These calculated values have been blurred a little, so none is exact

With approximate HSE06, we obtain for a complex of the Ga_i defect and N substituting for O at nearest-neighbour separation in beta-Ga2O3 (remark: N_O–Ga_i(+4) may not be converged) a ε(+4/+2) referenced to the valence band edge of 0.79 eV. With approximate HSE06, we obtain for Sc on Al's site next to interstitial H in wurtzite AlN a +1/-1 ionization level above the VBM of 2.58 eV. With approximate HSE06, we obtain for Mg on Zr's site in monoclinic ZrO2 a transition level above valence band (0/-2) of 1.47 eV. Calculations on the first-neighbour pair formed by the Mg-on-Hf substitution and one N atom in place of a host O atom in monoclinic HfO2 (P21/c) with approximate HSE06 (remark: the host may rearrange around Mg_Hf–N_O(+5); Mg_Hf–N_O(+5) may not be converged; Mg_Hf–N_O(+3) has rearranged away from the named sites) yield a +5/+3 level, VBM-referenced of 1.1 eV. With approximate HSE06, we obtain for magnesium on the silicon site paired with phosphorus replacing a carbon atom in 4H-SiC a +1/0 charge-state transition energy above the VBM of 0.14 eV. With approximate HSE06, we obtain for a complex of carbon replacing an aluminum atom and a gallium atom occupying an aluminum site in α-Al2O3 a E(+3/+2) − E_VBM of 0.5 eV. Calculations on La on Hf's site next to Si on Hf's site in hafnon (HfSiO4) with approximate HSE06 (remark: the host may rearrange around La_Hf–Si_Hf(+1)) yield a transition level above valence band (+2/+1) of -0.51 eV. With approximate HSE06, we obtain for the Zr_Sc-V_Sc pair in C-type Sc2O3 (remark: the host may rearrange around Zr_Sc–v_Sc(+2); the host may rearrange around Zr_Sc–v_Sc(+1)) a +2/+1 level relative to the VBM of 0.26 eV.